Rough figures, taken from calculations and perturbed at random

## 4H-SiC, 1NN complex of one Sc atom in place of a host Si atom with a single Ge atom replacing Si
approximate HSE06 results
binding energy (attraction positive) for Ge_Si(0) + Sc_Si(0) → Ge_Si–Sc_Si(0): 0.31 eV

## wurtzite GaN (P63mc), Sc_Ga substitution beside sulfur in place of one nitrogen atom
approximate HSE06 results
binding energy (positive if they attract) (between neutral defects): -0.47 eV

## HfZrO4 (Pc), Al on Hf's site next to a vacancy of O, an ordered alloy
approximate HSE06 results
binding energy with pair and constituents neutral: 3.86 eV

## monoclinic HfO2, Al on Hf's site next to Al on Hf's site
approximate HSE06 results
binding energy with pair and constituents neutral: 1.56 eV

## diamond cubic Si (Fd-3m), nearest-neighbor pair of an O_i interstitial and Al on the Si site
approximate HSE06 results
binding energy (positive if they attract) (Al_Si(-1) + O_i(0) + 2 h⁺ → Al_Si–O_i(+1)): 0.46 eV

## corundum (Al2O3), Zn on Al's site next to Zn on Al's site
approximate HSE06 results
binding energy (positive if they attract) (Zn_Al(0) + Zn_Al(+1) → Zn_Al–Zn_Al(+1)): -0.1 eV

## monoclinic ZrO2, Hf in place of one Zr atom paired with N replacing an O atom
approximate HSE06 results
binding energy of the complex formed via Hf_Zr(0) + N_O(-1) → Hf_Zr–N_O(-1): -0.13 eV

## bixbyite In2O3, Ge on In's site next to Si on In's site
approximate HSE06 results
binding energy (Fermi level at the conduction band's bottom): 0.09 eV

## bulk 2H-WS2, nearest-neighbour pair of a single H interstitial and O on the S sublattice
approximate HSE06 results
binding energy (positive if they attract) (Fermi level at mid-gap): 1.02 eV